These calculated values have been blurred a little, so none is exact.

For a vacancy of O next to a vacancy of Zr in monoclinic ZrO2 (P21/c) (remark: the host may rearrange around v_O–v_Zr(+1); the host may rearrange around v_Zr(-1); v_Zr can rearrange into a lower defect), we find the approximate PBE0 Eb for (V_O–V_Zr)^+ formed from V_O^2+ + V_Zr^- (energy released on pairing) to be 1.8 eV.
The E_mig within the (0 0 1) plane obtained with approximate r²SCAN for diffusion of interstitial tantalum in GaN (gallium mononitride) (q=+3) (remark: In r2SCAN a form with the displaced host atom further from the guest, or the host further rearranged, lies up to 0.2 eV below the lowest compact form) is about 1.18 eV.
With approximate HSE, the migration barrier in all three dimensions for Hf migration by the interstitial mechanism in LaAlO3 (R-3c, rhombohedral, charge +2, unpaired electrons: 2) (remark: In HSE06 the form with 0 unpaired electrons is 0.05 eV lower, and its own barrier is 2.66 eV) is 2.63 eV.
Next is tin substituted for gallium or indium at the interface between In0.5Ga0.5As and the InP(001) substrate (areal density 1.43 × 10¹⁴ cm⁻²), where approximate HSE puts the energy of partitioning from InP into In0.5Ga0.5As at about -0.2 eV.
Note on interstitial bromine at the interface of germanium grown on (001)-oriented silicon (areal density 0.84 × 10¹⁴ cm⁻²): segregation energy relative to bulk silicon with approximate r²SCAN is -0.42 eV.
The (0/+) thermodynamic transition level above the valence band edge that approximate HSE assigns to La on Al's site next to interstitial O in α-Al2O3 (R-3c) is 1.52 eV.
Entry for the carbon–boron complex (C_Si–B_Si) in zincblende Si0.5Ge0.5 (ordered alloy) (remark: B_Si–C_Si(-1) can rearrange into a lower defect): approximate r²SCAN ΔE relative to the closest pair (lowest found, q = -1, d = 5.55 Å) = about 0.1 eV.
